| compound | method | interface energy [J/m²] |
|---|---|---|
| Ca₅Au₃–diamond(001) interface | ML-r2SCAN meta-GGA | 3.8 |
| VIr–Si(001) interface | ML-r2SCAN meta-GGA | 0.5 |